Estimates from a network trained on simulations:

At the ML-GGA-PBEsol level, CdOsO3 (Pm-3m, #221) shows a formation energy of -0.94 eV per atom.
According to ML-r2SCAN+rVV10, MgGe4Te5 (P1, #1) has a formation energy of -0.20 eV per atom.
According to ML-r²SCAN, Y2CoVN4 (C2/m, #12) has a formation energy of -1.25 eV per atom.
According to ML-r2SCAN+rVV10, La4SiPTe2 (P2/m) has a formation energy of -1.65 eV per atom.
According to ML-r2SCAN+rVV10, Cs3NaSrLaCl9 (Fmm2, #42) has a formation energy of -2.56 eV per atom.
According to ML-r²SCAN, CaSnS3 (P2_1/c, #14) has a formation energy of -1.20 eV per atom.
According to ML-r²SCAN, RbAlInAsO6 (C2, #5) has a formation energy of -2.09 eV per atom.
At the ML-r²SCAN level, La3PdIn11 (P4/mmm) shows a formation energy of -0.57 eV per atom.
According to ML-HSE06+D3, Cs2Ac2As7C2N7O12 (P-1, #2) has a formation energy of -1.24 eV per atom.
According to ML-r²SCAN, Mg2AlTaO6 (P4/mmm) has a formation energy of -2.91 eV per atom.
At the ML-r2SCAN+U+rVV10 level, CsTlMgBr4 (P2_1/m, #11) shows a formation energy of -1.55 eV per atom.
At the ML-r²SCAN level, CsK2YNb2O8 (P3m1) shows a formation energy of -2.84 eV per atom.
According to ML-r²SCAN, ZrCoZn4 (Pmma, #51) has a formation energy of -0.17 eV per atom.
According to ML-r2SCAN+rVV10, BeInAsTe (R3m) has a formation energy of -0.37 eV per atom.
At the ML-r2SCAN+U level, CaZn3V4O12 (R3m, #160) shows a formation energy of -2.33 eV per atom.
At the ML-r²SCAN level, Li5RhH8 (Cmmm, #65) shows a formation energy of -0.44 eV per atom.